Learned estimates of DFT results for materials that may not exist

We ran ML-HSE06 + SOC on the AlAsSb (Sb fraction 0.25)–Al0.625Ga0.375As0.75Sb0.25 heterointerface grown on AlP0.5Sb0.5(001) (remark: this method failed a lab check) and found that its valence band lineup (first layer measured from the second layer) is -0.2 eV.